Estimated by a model fitted to DFT

formula & space group & case & method & result \\
\hline
4H-SiC & P63mc & complex of interstitial F and an interstitial N atom at nearest-neighbour separation & estimated HSE06 & binding energy for all-neutral constituents 2.77 eV \\
bulk hexagonal BN & - & C on N's site next to In on B's site & ML-HSE06 & binding energy with the Fermi level at the conduction band's bottom -0.33 eV \\
zinc-blende GaAs & F-43m & cadmium on the gallium site paired with a carbon atom at an interstitial site & estimated HSE06 & binding energy with the Fermi level at the valence band's top 0.99 eV \\
HfSiO4 & I41/amd & one La atom in place of a host Hf atom and Nb on the Hf sublattice on neighbouring sites & ML-HSE06 & equilibrium binding energy at the conduction band's bottom -0.59 eV \\
monoclinic HfO2 & P21/c & complex of a hafnium vacancy and a Cu_i interstitial & surrogate HSE06 & stabilization energy of the pair in v_Hf(-4) + Cu_i(+1) → v_Hf–Cu_i(-3) 3.21 eV \\
HfZrO4 & Pc & S on the O sublattice directly beside one Ga atom in place of a host Hf atom, an ordered alloy & surrogate HSE06 & binding energy at E_F = mid-gap 1.15 eV \\
wurtzite BeO & - & complex of N on the O sublattice and the Mo-on-Be substitution at nearest-neighbour separation & ML-HSE06 & binding energy (attraction positive) for Mo_Be(0) + N_O(-1) → Mo_Be–N_O(-1) 0.66 eV \\
α-quartz SiO2 & P3221 & nearest-neighbour configuration of H at an interstitial site and an interstitial Li atom & ML-estimated HSE06 & binding energy at E_F = the conduction band's bottom -0.13 eV \\
Si2N2O & Cmc21 & complex of carbon substituting for nitrogen and manganese replacing a silicon atom & estimated HSE06 & binding energy of the pair in charge state -1 0.42 eV \\
zinc-blende SiGe & F-43m & Cd occupying one Ge site as a nearest neighbour of a vacancy on the Si sublattice, an ordered alloy & ML-HSE06 & energy lowering upon pairing, Cd_Ge(-1) + v_Si(-1) → Cd_Ge–v_Si(-2) 1.29 eV \\
theta-Al2O3 & - & Se_O-Zn_Al pair & surrogate HSE06 & binding energy (positive if they attract) (Se_O(+2) + Zn_Al(+1) → Se_O–Zn_Al(+3)) 2.36 eV \\
α-GaN & - & single Be atom replacing Ga and Ga at an interstitial site side by side & ML-HSE06 & binding energy in the neutral charge state 5.09 eV \\